compound & theory & remark & result \\
\hline
Al3Sc(111) on Ca-ended CaZrO3(010) (orthorhombic perovskite structure) & ML-r²SCAN+rVV10 with HSE06 band edges & - & n-type SBH 1.15 eV \\
amorphous As₃Te₇ & ML-r²SCAN+D3 & a learned potential made the glass & ΔE_f 0.12 eV/atom \\